Properties predicted by machine learning for real and hypothetical materials (not first-principles results):

D03 Fe3Si(111)/cubic BaF2(111)
functional: ML-r2SCAN+rVV10 with HSE06 band edges
remark: this method failed a lab check
electron barrier: 2.16 eV

face-centered cubic Ag(110)/4H SiC(11-20)
functional: ML-r2SCAN+rVV10 with HSE06 band edges
remark: this method failed a lab check
electron barrier: 1.62 eV

cubic YMg(100)/orthorhombic InI(010)
functional: ML-r2SCAN+rVV10 with HSE06 band edges
remark: this method failed a lab check
electron barrier: 0.51 eV

orthorhombic Ni2Si(001)/orthorhombic Ca2Sn(001)
functional: ML-r2SCAN+rVV10 with HSE06 band edges
remark: this method failed a lab check
electron barrier: 0.53 eV

cubic Fe(110)/cubic C(111)
functional: ML-r2SCAN+rVV10 with HSE06 band edges
remark: this method failed a lab check
electron barrier: 4.33 eV

orthorhombic PtSi(100)/cubic AlP(110)
functional: ML-r2SCAN+rVV10 with HSE06 band edges
remark: this method failed a lab check
electron barrier: 0.89 eV

P4/mmm TiAlN2(001) [rock salt (100)] on P42/nmc HfO2(001)
functional: ML-r2SCAN+rVV10 with HSE06 band edges
remark: this method failed a lab check
electron barrier: 1.18 eV

delafossite PtCoO2(0001)/rhombohedral KYS2(0001)
functional: ML-r2SCAN+rVV10 with HSE06 band edges
remark: this method failed a lab check
electron barrier: 2.93 eV

hexagonal TaSi2(0001)/cubic AlSb(100)
functional: ML-r2SCAN+rVV10 with HSE06 band edges
remark: this method failed a lab check
electron barrier: 1.14 eV

tetragonal Pt2Si(100)/orthorhombic BaB2Se6(001)
functional: ML-r2SCAN+rVV10 with HSE06 band edges
remark: this method failed a lab check
electron barrier: 1.41 eV

α-Al(100)/orthorhombic BaCO3(100)
functional: ML-r2SCAN+rVV10 with HSE06 band edges
remark: this method failed a lab check
electron barrier: 2.15 eV

cubic V3Sn(110)/rhombohedral Sb2Te2Se(0001)
functional: ML-r2SCAN+rVV10 with HSE06 band edges
remark: this method failed a lab check
electron barrier: -0.11 eV

orthorhombic Ru5Si3(010)/tetragonal BaTe3(100)
functional: ML-r2SCAN+rVV10 with HSE06 band edges
remark: this method failed a lab check
electron barrier: 0.90 eV

face-centered cubic Au(110)/tetragonal Ba2SnO4(001)
functional: ML-r2SCAN+rVV10 with HSE06 band edges
remark: this method failed a lab check
electron barrier: 2.05 eV

A15 Nb3Te(100)/layered perovskite Ca3Ti2O7(100)
functional: ML-r2SCAN+rVV10 with HSE06 band edges
remark: this method failed a lab check
electron barrier: 0.28 eV

orthorhombic YGe(001)/hexagonal MoTe2(0001)
functional: ML-r2SCAN+rVV10 with HSE06 band edges
remark: this method failed a lab check
electron barrier: 0.23 eV

face-centered cubic Au(111)/tetragonal BAsO4(100)
functional: ML-r2SCAN+rVV10 with HSE06 band edges
remark: this method failed a lab check
electron barrier: 0.56 eV

orthorhombic TiSi(210)/cubic SrO(100)
functional: ML-r2SCAN+rVV10 with HSE06 band edges
remark: this method failed a lab check
electron barrier: 1.25 eV

cubic LaCd(100)/cubic NaF(100), fit 2
functional: ML-r2SCAN+rVV10 with HSE06 band edges
remark: this method failed a lab check
electron barrier: 1.48 eV

hexagonal close-packed Os(0001)/cubic Th3P4(100)
functional: ML-r2SCAN+rVV10 with HSE06 band edges
remark: this method failed a lab check
electron barrier: -0.13 eV

tetragonal TiAl3(112)/rhombohedral NaScO2(10-14)
functional: ML-r2SCAN+rVV10 with HSE06 band edges
remark: this method failed a lab check
electron barrier: 1.70 eV

P4/mmm NbIr(110) on F-43m InP(110)
functional: ML-r2SCAN+rVV10 with HSE06 band edges
remark: this method failed a lab check
electron barrier: 0.29 eV

hexagonal Nb2GaC(0001)/trigonal Er2O2Se(01-11)
functional: ML-r2SCAN+rVV10 with HSE06 band edges
remark: this method failed a lab check; 4f levels left out
electron barrier: 0.72 eV

Pm-3m SrTl(110) on P21/c La2SiO5(010), fit 2
functional: ML-r2SCAN+rVV10 with HSE06 band edges
remark: this method failed a lab check
electron barrier: 1.59 eV